Estimates, from a fitted model

# ML-estimated formation enthalpy [eV/atom]; ML-estimated melting point [K]
As4Pd, -0.21, 907
K6SrWO7, -2.15, 1230
Cu2 H1 O5 Sb1 (Pnnm, no. 58), -1.19, 1230
Tb3Al (Pm-3m), -0.30, 1391
Fe10 Mo2 Se1, -0.04, 1485
Ce1 O6 Zr2, -3.73, 2305
Br3 O13 Tl9 W3 Zr2, -1.74, 1143
Ta2.4Mo0.6Se, -0.45, 2176
C3 Cs1, 0.11, 1041
CeGeO4, -2.84, 1779
Ga4 La3 Mn4, -0.44, 1293
ErFeCl6, -1.77, 709
H2 Li2 O5 W1, -1.95, 790
Na1 O9 Ru2 Sm3, -2.61, 1784
Ge1 Ru2, -0.12, 1721
LiFe2W2, 0.07, 1706